Machine-learning estimates, not calculations

With ML-r2SCAN+rVV10, we obtain for MoSi₂ (110)/W₂B (001) a work of separation (WoS) of 5.22 J/m^2.